Surrogate-model predictions

With ML-r²SCAN+rVV10, we obtain for the molybdenum(100)/zinc indium selenide (100) interface (remark: this method failed a lab check: work of separation) a work of separation W_sep of 2.1 J m⁻².
With ML-r²SCAN+rVV10, we obtain for the V3Ge(110)/molybdenum disilicide (001) interface a work of separation W_sep of 4.79 J m⁻².
With ML-r²SCAN+rVV10, we obtain for the CoGa(111)/hexagonal molybdenum ditelluride (0001) interface (remark: this method failed a lab check: work of separation) a work of separation W_sep of 1.19 J m⁻².
With ML-r²SCAN+rVV10, we obtain for I4/m Ti4O5(101) on P-3m1 AgScSe2(10-10) (remark: this method failed a lab check: work of separation) a work of separation W_sep of 2.16 J m⁻².
Calculations on the titanium carbide (100)/silver hexafluoroantimonate (100) interface with ML-r²SCAN+rVV10 (remark: this method failed a lab check: work of separation) yield a work of separation W_sep of 1.58 J m⁻².
Calculations on the α-W(110)/ruthenium diantimonide (110) interface with ML-r²SCAN+rVV10 (remark: this method failed a lab check: work of separation) yield a work of separation W_sep of 2.82 J m⁻².
With ML-r²SCAN+rVV10, we obtain for Pt3Sn(111)/brookite-type titanium dioxide (001) (remark: this method failed a lab check: a work of adhesion's change between two substrates) a work of separation W_sep of 1.08 J m⁻².
Calculations on the thorium mononitride (111)/LaZn(110) interface with ML-r²SCAN+rVV10 yield a work of separation W_sep of 2 J m⁻².
Calculations on Pn-3m SiC2N4(100) on I-42d AgAlTe2(101) with ML-r²SCAN+rVV10 yield a work of separation W_sep of 0.95 J m⁻².
Calculations on magnesium(0001)/hafnium silicate (100) with ML-r²SCAN+rVV10 (remark: this method failed a lab check: a work of adhesion's change between two substrates) yield a work of separation W_sep of 0.82 J m⁻².
Calculations on Fm-3m YH2(111) on I4/mcm Cr5B3(112) with ML-r²SCAN+rVV10 yield a work of separation W_sep of 2.74 J m⁻².
Calculations on the yttrium diboride (10-11)/PrHg(111) interface with ML-r²SCAN+rVV10 yield a work of separation W_sep of 2 J m⁻².
With ML-r²SCAN+rVV10, we obtain for the manganese(II) fluoride (110)/silver thiophosphate (100) interface a work of separation W_sep of 0.49 J m⁻².
With ML-r²SCAN+rVV10, we obtain for the tungsten monoboride (112)/Ca4P2O(001) interface (remark: this method failed a lab check: work of separation) a work of separation W_sep of 1.7 J m⁻².
With ML-r²SCAN+rVV10, we obtain for the fcc cobalt(110)/Nb3Al2C(100) interface a work of separation W_sep of 4 J m⁻².
Calculations on I4/mmm Sr2TiO4(001) on Fm-3m RbF(100) with ML-r²SCAN+rVV10 yield a work of separation W_sep of 0.96 J m⁻².
Calculations on silver(001)/barium oxide (110) with ML-r²SCAN+rVV10 (remark: this method failed a lab check: a work of adhesion's change between two substrates) yield a work of separation W_sep of 0.92 J m⁻².
With ML-r²SCAN+rVV10, we obtain for the MgAu(111)/CuAu3(110) interface a work of separation W_sep of 2.71 J m⁻².
With ML-r²SCAN+rVV10, we obtain for the TiW(110) [bcc (110)]/niobium monoboride (001) interface a work of separation W_sep of 4.81 J m⁻².
With ML-r²SCAN+rVV10, we obtain for the erbium antimonide (100)/CuAu(110) interface a work of separation W_sep of 1.8 J m⁻².
With ML-r²SCAN+rVV10, we obtain for Ibam Ti6Ge5(011) on Pnma SnS(100) (remark: this method failed a lab check: work of separation) a work of separation W_sep of 1.74 J m⁻².
With ML-r²SCAN+rVV10, we obtain for the Mo3Te4(01-12)/ferroelectric orthorhombic zirconia(110) interface (remark: this method failed a lab check: work of separation) a work of separation W_sep of 0.7 J m⁻².
With ML-r²SCAN+rVV10, we obtain for the potassium(111)/lutetium monosulfide (100) interface a work of separation W_sep of 0.33 J m⁻².
With ML-r²SCAN+rVV10, we obtain for R-3m Ti8C5(01-12) on Pnma CoB(110) a work of separation W_sep of 4.4 J m⁻².
With ML-r²SCAN+rVV10, we obtain for the CuAu(110)/rhenium(10-10) interface a work of separation W_sep of 3.63 J m⁻².
With ML-r²SCAN+rVV10, we obtain for the neodymium monoselenide (100)/Mo3Ge(110) interface a work of separation W_sep of 2.47 J m⁻².
Calculations on AgMg(110) on MgF2(100) (rutile structure) with ML-r²SCAN+rVV10 (remark: this method failed a lab check: a work of adhesion's change between two substrates) yield a work of separation W_sep of 0.43 J m⁻².
With ML-r²SCAN+rVV10, we obtain for Pm-3m Mg3NF3(100) on F-43m CdSe(110) a work of separation W_sep of 0.48 J m⁻².
With ML-r²SCAN+rVV10, we obtain for the pentatitanium trisilicide (0001)/yttrium iodide (0001) interface (remark: this method failed a lab check: work of separation) a work of separation W_sep of 1.01 J m⁻².
With ML-r²SCAN+rVV10, we obtain for the bismuth(0001)/CaMg2As2(10-11) interface (remark: this method failed a lab check: work of separation) a work of separation W_sep of 0.44 J m⁻².
Calculations on the dihafnium silicide (001)/ZrRu(100) interface with ML-r²SCAN+rVV10 yield a work of separation W_sep of 5.83 J m⁻².
Calculations on the B13C2(0001)/iridium(111) interface with ML-r²SCAN+rVV10 yield a work of separation W_sep of 5.67 J m⁻².